Neural-network predictions (not first-principles results):

Calculations on LaScInGa (Fm3̄m, No. 225) with ML-r2SCAN yield an imaginary part of the interband dielectric function at 5 eV of 6.57.
With ML-r2SCAN, we obtain for GdInSn (Pmc2₁, No. 26) an imaginary part of the interband dielectric function at 5 eV of 7.37.
Calculations on BaCuPu2N4 (Cmcm) with ML-r2SCAN yield an imaginary part of the interband dielectric function at 5 eV of 6.27.
Calculations on YPtAs (P6̄m2, No. 187) with ML-r2SCAN yield an imaginary part of the interband dielectric function at 5 eV of 8.9.
With ML-r2SCAN, we obtain for Mg₂Ag₃Ge (P2/m, No. 10) an imaginary part of the interband dielectric function at 5 eV of 3.17.
Calculations on GaVSe5 (Cmcm) with ML-r2SCAN+rVV10 yield an imaginary part of the interband dielectric function at 5 eV of 7.34.
With ML-r2SCAN, we obtain for TiV₂Pb (P4₂/mmc, No. 131) an imaginary part of the interband dielectric function at 5 eV of 9.3.
With ML-r2SCAN, we obtain for Hf7TiNb8C7S8 (P-6m2) an imaginary part of the interband dielectric function at 5 eV of 10.1.
With ML-r2SCAN, we obtain for Ca₂RhCu₂ (Immm, No. 71) an imaginary part of the interband dielectric function at 5 eV of 4.01.
With ML-r2SCAN, we obtain for Sc8Fe3CoN12 (P6/mmm) an imaginary part of the interband dielectric function at 5 eV of 6.99.
Calculations on Ag4Zn3Co (I4/mmm) with ML-r2SCAN yield an imaginary part of the interband dielectric function at 5 eV of 4.03.
Calculations on BaNiGaSn (R3m) with ML-r2SCAN yield an imaginary part of the interband dielectric function at 5 eV of 6.96.